Estimated by a model fitted to DFT

Within ML-estimated HSE06, the La_Zr substitutional defect and Zn on the Zr sublattice side by side in Hf0.5Zr0.5O2 in hafnia's polar orthorhombic form, with Hf and Zr in alternate (001) planes is found to have a reaction energy gain for La_Zr(0) + Zn_Zr(0) → La_Zr–Zn_Zr(0) of 1.14 eV.
Within ML-HSE06, a vacancy left by a missing Ce atom directly beside one Sn atom in place of a host Ce atom in fluorite CeO2 is found to have a binding energy (positive if they attract) (between neutral defects) of 0.5 eV.
Within ML-HSE06, Al on Hf's site next to Li on Hf's site in monoclinic HfO2 (P21/c) is found to have a complex binding energy, Al_Hf(0) + Li_Hf(+1) → Al_Hf–Li_Hf(+1) of 1.22 eV.
Within estimated HSE06, Be occupying one Si site with one Y atom in place of a host Si atom as its nearest neighbour in alpha-quartz SiO2 (P3221) is found to have a binding energy (positive if they attract) (Be_Si(0) + Y_Si(0) → Be_Si–Y_Si(0)) of 2.68 eV.
Within estimated HSE06, a nearest-neighbor pair of an extra, interstitial Si atom and a Li_i interstitial in Si-I is found to have a binding energy (positive if they attract) (Li_i(+1) + Si_i(-1) → Li_i–Si_i(0)) of 1.16 eV.
Al on Zn's site next to a vacancy of Zn in zinc-blende ZnSe was studied in ML-HSE06, where its binding energy (positive if they attract) (between neutral defects) equals 2.39 eV.
Sn substituting for C directly beside Cu at an interstitial site in diamond (C) was studied in estimated HSE06, where its fixed-charge binding energy (q = -1) equals 0.58 eV.
Within estimated HSE06, the Ga_Ge-Ti_Ge pair in rutile GeO2 is found to have a Fermi-level-dependent binding energy at the valence band's top of 0.07 eV.
Within estimated HSE06, In substituting for Zn and the Cu interstitial side by side in wurtzite ZnO (P63mc) is found to have a binding energy evaluated at the conduction band's bottom of -0.47 eV.
Within estimated HSE06, the Cu_i defect and substitutional Ba on the Zr site side by side in monoclinic ZrO2 is found to have an energy released by the reaction Ba_Zr(-2) + Cu_i(+1) → Ba_Zr–Cu_i(-1) of 0.68 eV.
A single Mo atom replacing In in the first coordination shell of substitutional Nb on the In site in bixbyite In2O3 (Ia-3) was studied in estimated HSE06, where its binding energy of the complex formed via Mo_In(+2) + Nb_In(+2) → Mo_In–Nb_In(+4) equals -1.2 eV.
A Cu_i interstitial beside Sb on the Si site in SiGe, ordered as zinc blende (the real alloy is random) was studied in ML-predicted HSE06, where its pair binding energy (Sb_Si(+1) + Cu_i(-1) → Sb_Si–Cu_i(0)) equals 0.53 eV.
A complex of As substituting for Ga and substitutional C on the N sublattice in wurtzite GaN was studied in estimated HSE06, where its binding energy (positive if they attract) (Fermi level at the conduction band's bottom) equals 0.7 eV.
B on Al's site next to W on Al's site in wurtzite AlN was studied in ML-estimated HSE06, where its binding energy (positive if they attract) (B_Al(0) + W_Al(+2) → B_Al–W_Al(+2)) equals 0.34 eV.
The Nb_In-P_Ga complex in InGaZnO4 (P2/m) (an ordered alloy) was studied in estimated HSE06, where its binding energy (positive if they attract) (between neutral defects) equals 0.23 eV.
An As_La substitution paired with interstitial Na in A-type La2O3 was studied in ML-predicted HSE06, where its association energy for As_La(+2) + Na_i(+1) → As_La–Na_i(+3) equals 0.31 eV.
S on O's site next to W on Al's site in theta-Al2O3 was studied in estimated HSE06, where its neutral complex dissociation energy equals 0.6 eV.
The Be_Si-Sb_C pair in 4H-SiC (P63mc) was studied in estimated HSE06, where its binding energy (positive if they attract) (Fermi level at the valence band's top) equals 3 eV.
Within ML-predicted HSE06, W on the In sublattice adjacent to Be at a site normally held by In in zinc-blende InP is found to have a binding energy (positive if they attract) (Be_In(-1) + W_In(+2) → Be_In–W_In(+1)) of 0.54 eV.
Within ML-predicted HSE06, K on B's site next to Li on B's site in cubic BAs is found to have a binding energy for K_B(0) + Li_B(0) → K_B–Li_B(0) of 1.38 eV.
Within surrogate HSE06, a complex of a Cu_i interstitial and a Ni atom at an interstitial site in 2H-MoS2 (P63/mmc) is found to have a charge-conserving binding energy for Cu_i(0) + Ni_i(0) → Cu_i–Ni_i(0) of 0.3 eV.
A missing aluminum atom paired with interstitial lithium in zinc-blende AlAs was studied in surrogate HSE06, where its energy gain upon v_Al(-1) + Li_i(+1) → v_Al–Li_i(0) equals 0.85 eV.
Within surrogate HSE06, the As_Ga-Ta_Ga pair in zinc-blende GaAs (F-43m) is found to have a binding energy associated with As_Ga(+1) + Ta_Ga(+1) → As_Ga–Ta_Ga(+2) of 0.12 eV.
One Ta atom in place of a host Si atom adjacent to one O atom in place of a host N atom in β-Si3N4 was studied in surrogate HSE06, where its energy released by the reaction O_N(+1) + Ta_Si(+1) → O_N–Ta_Si(+2) equals -0.44 eV.
Within ML-estimated HSE06, the 1NN complex of Ge on the Si sublattice with substitutional S on the O site in hafnon, HfSiO4 is found to have a complex binding energy, Ge_Si(0) + S_O(+2) → Ge_Si–S_O(+2) of 0.65 eV.
Within estimated HSE06, Ag substituting for Y paired with the H interstitial at nearest-neighbour distance in C-type Y2O3 is found to have a neutral binding energy of 4.84 eV.
The Se_O-V_N pair in Si2N2O (Cmc21) was studied in ML-predicted HSE06, where its neutral complex dissociation energy equals 0.95 eV.
Within ML-HSE06, a single Br atom replacing Se adjacent to one Hf atom in place of a host W atom in bulk 2H-WSe2 is found to have a binding energy when E_F lies at the conduction band's bottom of 1.11 eV.
Within ML-predicted HSE06, the first-neighbour pair formed by substitutional Ti on the Sn site and the Mn_Sn substitutional defect in rutile SnO2 (P42/mnm) is found to have an energy gain upon Mn_Sn(+2) + Ti_Sn(0) → Mn_Sn–Ti_Sn(+2) of 0.26 eV.
Mg on W's site next to Nb on W's site in 2H-WS2 was studied in ML-HSE06, where its reaction energy gain for Mg_W(-2) + Nb_W(-1) → Mg_W–Nb_W(-3) equals -1.12 eV.
Ge substituting for Sc as a nearest neighbour of the Se-on-O substitution in bixbyite Sc2O3 was studied in ML-HSE06, where its energy released by the reaction Ge_Sc(-1) + Se_O(0) → Ge_Sc–Se_O(-1) equals 0.9 eV.
Within surrogate HSE06, the C_Ge-Zn_Ge pair in diamond-cubic Ge is found to have a charge-neutral pair binding energy of 0.4 eV.